Estimates for ideal, clean interfaces

Formula  Theory  Remark  Result
P4/mbm V3B2(100) on P42/mnm GeO2(100)  ML-predicted r2SCAN+rVV10  this method failed a lab check: work of separation  work per unit area to separate the interface into two free surfaces 3.4 J/m2
SrAg5(10-10)/ilmenite-type CaSnO3(01-12) junction  ML-predicted r2SCAN+rVV10  this method failed a lab check: work of separation  work per unit area to separate the interface into two free surfaces 1.6 J/m2
PrH2(111)/Ag(111) junction  ML-predicted r2SCAN+rVV10  -  work per unit area to separate the interface into two free surfaces 1.4 J/m2
PbF2(111)/V2O5(001) junction  ML-predicted r2SCAN+rVV10  -  work per unit area to separate the interface into two free surfaces 0.3 J/m2
GaSb(110)/ScNiBi(110) junction  ML-predicted r2SCAN+rVV10  -  work per unit area to separate the interface into two free surfaces 2 J/m2
Cu2ZnGeSe4(101)/BaO2(001) junction  ML-predicted r2SCAN+rVV10  -  work per unit area to separate the interface into two free surfaces 0.4 J/m2
ZnAs2(100)/Lu2WO6(001) junction  ML-predicted r2SCAN+rVV10  -  work per unit area to separate the interface into two free surfaces 0.6 J/m2
Zn(10-10)/tetragonal ZrO2(100) junction  ML-predicted r2SCAN+rVV10  this method failed a lab check: work of separation  work per unit area to separate the interface into two free surfaces 0.8 J/m2
wurtzite CuI(10-10)/PbS(111) junction  ML-predicted r2SCAN+rVV10  -  work per unit area to separate the interface into two free surfaces 0.3 J/m2
P42/nmc HfO2(100) on P-3m1 SnS2(0001)  ML-predicted r2SCAN+rVV10  -  work per unit area to separate the interface into two free surfaces 0.5 J/m2
Pnma Co2Si(001) on P6/mmm MgB2(10-10)  ML-predicted r2SCAN+rVV10  -  work per unit area to separate the interface into two free surfaces 4.8 J/m2
BaSiO3(001)/InAs(110) junction  ML-predicted r2SCAN+rVV10  -  work per unit area to separate the interface into two free surfaces 0.4 J/m2
NdS(100)/Bi2In4S9(001) junction  ML-predicted r2SCAN+rVV10  this method failed a lab check: work of separation  work per unit area to separate the interface into two free surfaces 1.3 J/m2
P-62m Pt2Ge(10-10) on Pm-3m TmMg(110)  ML-predicted r2SCAN+rVV10  -  work per unit area to separate the interface into two free surfaces 4 J/m2
AlB2-type YSi2(11-20)/SmSI(0001) junction  ML-predicted r2SCAN+rVV10  this method failed a lab check: work of separation  work per unit area to separate the interface into two free surfaces 0.4 J/m2
film of Ca(001) on KCl(001) (rock salt type)  ML-predicted r2SCAN+rVV10  this method failed a lab check: a work of adhesion's change between two substrates  reversible work per unit area to separate the interface into two free surfaces 0.2 J/m2
Ru4Si3(001)/NiGe(101) junction  ML-predicted r2SCAN+rVV10  -  work per unit area to separate the interface into two free surfaces 3.4 J/m2
Pmmn RuB2(100) on R-3m SrCN2(01-12)  ML-predicted r2SCAN+rVV10  this method failed a lab check: work of separation  work per unit area to separate the interface into two free surfaces 1.1 J/m2
Pt(100)/BaSnO3(110) junction  ML-predicted r2SCAN+rVV10  this method failed a lab check: work of separation  work per unit area to separate the interface into two free surfaces 1.9 J/m2
Pnma BiCuS2(001) on I-42d MgSiAs2(001)  ML-predicted r2SCAN+rVV10  -  work per unit area to separate the interface into two free surfaces 0.8 J/m2
Pt(110)/Bi2O2Se(112) junction  ML-predicted r2SCAN+rVV10  this method failed a lab check: work of separation  work per unit area to separate the interface into two free surfaces 1.9 J/m2
ScPt3(100)/LaSe(100) junction  ML-predicted r2SCAN+rVV10  -  work per unit area to separate the interface into two free surfaces 2.8 J/m2
P63/mmc Ti3Al(0001) on R-3c CaCO3(10-11)  ML-predicted r2SCAN+rVV10  this method failed a lab check: work of separation  work per unit area to separate the interface into two free surfaces 0.8 J/m2
Zr(0001) on Ta2O5(100) (B-type pentoxide structure)  ML-predicted r2SCAN+rVV10  this method failed a lab check: a work of adhesion's change between two substrates  reversible work per unit area to separate the interface into two free surfaces 3.1 J/m2
Ti3AlN(100)/InP(110) junction  ML-predicted r2SCAN+rVV10  this method failed a lab check: work of separation  work per unit area to separate the interface into two free surfaces 2.1 J/m2
MgCl2(0001)/BeSe(110) junction  ML-predicted r2SCAN+rVV10  -  work per unit area to separate the interface into two free surfaces 0.2 J/m2
InGaN2(100) [wurtzite (11-20)]/AlGaN2(010) [wurtzite (10-10)] junction  ML-predicted r2SCAN+rVV10  -  work per unit area to separate the interface into two free surfaces 1.5 J/m2
NiSb(0001)/Tc(0001) junction  ML-predicted r2SCAN+rVV10  -  work per unit area to separate the interface into two free surfaces 3.6 J/m2
bcc W(100)/SrGa4(112) junction  ML-predicted r2SCAN+rVV10  -  work per unit area to separate the interface into two free surfaces 3.7 J/m2
SmRh(111)/NbSi2(0001) junction  ML-predicted r2SCAN+rVV10  -  work per unit area to separate the interface into two free surfaces 3.8 J/m2
YRh2(110)/YH2(110) junction  ML-predicted r2SCAN+rVV10  -  work per unit area to separate the interface into two free surfaces 2.8 J/m2
Na2Te(111)/AuI(001) junction  ML-predicted r2SCAN+rVV10  -  work per unit area to separate the interface into two free surfaces 0.3 J/m2